Surrogate-model predictions

Formula	Method	Remark	Result
R-3m PtCoO2(01-12) on I4/mcm BaTe2(101)	surrogate r2SCAN+rVV10	this method failed a lab check: work of separation	ideal work of separation (W_sep) 1.55 J/m^2
YB12(111) (Fm-3m) deposited on PrHg(111) (Pm-3m)	surrogate r2SCAN+rVV10	-	ideal work of separation (W_sep) 3.41 J/m^2
CuSbS2(001) (Pnma) deposited on GeSe(100) (Pnma)	surrogate r2SCAN+rVV10	-	ideal work of separation (W_sep) 0.38 J/m^2
ScAl3(100) (Pm-3m) deposited on BaTiO3(100) (Amm2)	surrogate r2SCAN+rVV10	this method failed a lab check: work of separation	ideal work of separation (W_sep) 2.39 J/m^2
Cs(110) (Im-3m) deposited on GaS(0001) (P63/mmc)	surrogate r2SCAN+rVV10	this method failed a lab check: work of separation	ideal work of separation (W_sep) 0.57 J/m^2
SiO2(100) (I-42d) deposited on CdSe(110) (F-43m)	surrogate r2SCAN+rVV10	-	ideal work of separation (W_sep) 1.11 J/m^2
Mo2B(001) (I4/mcm) deposited on InN(10-10) (P63mc)	surrogate r2SCAN+rVV10	this method failed a lab check: work of separation	ideal work of separation (W_sep) 3.16 J/m^2
Fm-3m CoSi2(111) on Pmmn Cu3Al(001)	surrogate r2SCAN+rVV10	-	ideal work of separation (W_sep) 2.64 J/m^2
Pd2B(010) (Pnnm) deposited on SiC2N4(100) (Pn-3m)	surrogate r2SCAN+rVV10	this method failed a lab check: work of separation	ideal work of separation (W_sep) 1.04 J/m^2
TaO2(110) (P42/mnm) deposited on Ti2AlN(10-10) (P63/mmc)	surrogate r2SCAN+rVV10	-	ideal work of separation (W_sep) 1.63 J/m^2
La2O3(01-11) (P-3m1) deposited on HfZrO4(001) (P-1) [baddeleyite (001)]	surrogate r2SCAN+rVV10	-	ideal work of separation (W_sep) 1.95 J/m^2
SrTl(110) (Pm-3m) deposited on CuInS2(101) (I-42d)	surrogate r2SCAN+rVV10	this method failed a lab check: work of separation	ideal work of separation (W_sep) 1.57 J/m^2
TlBr(100) (Pm-3m) deposited on WS2(0001) (P63/mmc)	surrogate r2SCAN+rVV10	-	ideal work of separation (W_sep) 0.21 J/m^2
Bi(0001) on TiO2(110) (brookite structure)	surrogate r2SCAN+rVV10	this method failed a lab check: a work of adhesion's change between two substrates	separation work 0.37 J/m^2
MgBe2N2(0001) (P-3m1) deposited on TlI(010) (Cmcm)	surrogate r2SCAN+rVV10	-	ideal work of separation (W_sep) 0.33 J/m^2
Ag(110) (Fm-3m) deposited on Sr3BiN(110) (Pm-3m)	surrogate r2SCAN+rVV10	this method failed a lab check: work of separation	ideal work of separation (W_sep) 1.29 J/m^2
Pnma Co2Si(001) on P4/nmm ZrSiS(001)	surrogate r2SCAN+rVV10	-	ideal work of separation (W_sep) 1.51 J/m^2
Ga2O3(10-11) (R-3c) deposited on BaTe3(100) (P-421m)	surrogate r2SCAN+rVV10	-	ideal work of separation (W_sep) 0.93 J/m^2
Ni3P(110) (I-4) deposited on Nb3Ge(111) (Pm-3n)	surrogate r2SCAN+rVV10	-	ideal work of separation (W_sep) 3.67 J/m^2
K2UO4(001) (I4/mmm) deposited on OsP2(010) (Pnnm)	surrogate r2SCAN+rVV10	-	ideal work of separation (W_sep) 0.34 J/m^2
Fm-3m PtSn2(111) on Pm-3m RbGeI3(110)	surrogate r2SCAN+rVV10	this method failed a lab check: work of separation	ideal work of separation (W_sep) 0.26 J/m^2
NbSe2(0001) (P63/mmc) deposited on Nb3Ge(100) (Pm-3n)	surrogate r2SCAN+rVV10	-	ideal work of separation (W_sep) 2.22 J/m^2
P63/mmc Ti2AlC(0001) on F-43m InSb(111)B	surrogate r2SCAN+rVV10	this method failed a lab check: work of separation	ideal work of separation (W_sep) 3.2 J/m^2
NbB2(10-11) (P6/mmm) deposited on SnS2(0001) (P-3m1)	surrogate r2SCAN+rVV10	this method failed a lab check: work of separation	ideal work of separation (W_sep) 0.92 J/m^2
MgPdF6(11-20) (R-3) deposited on BeO(10-10) (P63mc)	surrogate r2SCAN+rVV10	-	ideal work of separation (W_sep) 0.55 J/m^2
Bi2Te2Se(0001) (R-3m) deposited on C(110) (Fd-3m)	surrogate r2SCAN+rVV10	-	ideal work of separation (W_sep) 0.94 J/m^2
ZnCl2(100) (Pna21) deposited on Ga2O3(100) (C2/m)	surrogate r2SCAN+rVV10	-	ideal work of separation (W_sep) 0.57 J/m^2
ErMg(110) (Pm-3m) deposited on NbN(10-10) (P-6m2)	surrogate r2SCAN+rVV10	-	ideal work of separation (W_sep) 3.26 J/m^2
Ir(111) (Fm-3m) deposited on CdUO4(010) (Cmmm)	surrogate r2SCAN+rVV10	this method failed a lab check: work of separation	ideal work of separation (W_sep) 1.32 J/m^2
TiAl3(101) (I4/mmm) deposited on YSi2(103) (I41/amd)	surrogate r2SCAN+rVV10	-	ideal work of separation (W_sep) 2.61 J/m^2
Pm-3m LaCd(110) on R-3m MoB2(01-12)	surrogate r2SCAN+rVV10	-	ideal work of separation (W_sep) 2.74 J/m^2
CuSe2(010) (Pnnm) deposited on NbPd3(112) (I4/mmm)	surrogate r2SCAN+rVV10	-	ideal work of separation (W_sep) 1.9 J/m^2